Estimates, from a fitted model

For each compound: ML-estimated melting point [K]; ML-estimated Debye temperature Θ_D [K]; ML-estimated ΔH_f [eV/atom]; ML-estimated highest phonon frequency [cm⁻¹]
Ti0.7Ge0.3O2: 1793 723 -2.86 853
BaZn: 877 170 -0.20 94.5
CoCuP: 1286 379 -0.36 396
Gd2Ga4NiO10: 1917 463 -2.62 761
TlPrTe3: 1125 154 -0.95 165
Ca7H12Br2: 1244 446 -0.92 1243
Sm2PbSO7: 1613 318 -2.65 1038
tetraboron silicide: 1860 1081 -0.05 1095